Calculated results with some random noise added

{"compound": "4H-SiC", "system": "N-on-C substitution paired with one O atom in place of a host C atom at nearest-neighbour distance", "method": "approximate HSE06", "binding energy of the +1 complex [eV]": 0.55}